Surrogate-model predictions for real and hypothetical materials (not calculations):

[ML-DFT-r2SCAN] RbBa3Pt8 [R3m], neutral point defect V_Ba, barium-rich environment: E_f = 2.34 eV
[ML-r²SCAN+rVV10 with HSE06 band edges] NaYS2(0001) (R-3m)/Sb2Te3(0001) (R-3m) interface: hole barrier from the film into the substrate = -0.01 eV
[ML-DFT-r2SCAN] La2Ga3Ge [Pmm2]: room-temperature resistivity = 54 micro-ohm cm
[ML-r²SCAN with hybrid band edges] a-Ca0.8Si0.2O1.2/GaN interface (remark: a learned potential made the glass; this method failed a lab check): electron barrier from the semiconductor into the insulator = 1.74 eV
[ML-DFT-r2SCAN] NaNbO3 [I41], Nb and Na on each other's sites, charge: 0: close anti-site pair energy = 2.94 eV
[ML-DFT-HSE06] AgNi2CoSe4 [P-42m]: predicted electronic band gap = 0.00 eV
[ML-DFT-r2SCAN] Na3Al17 [Fd-3m]: formation energy per atom = 0.03 eV/atom
[ML-r²SCAN+rVV10] Mg(HF2)2(012) surface [Fddd]: IP = 9.50 eV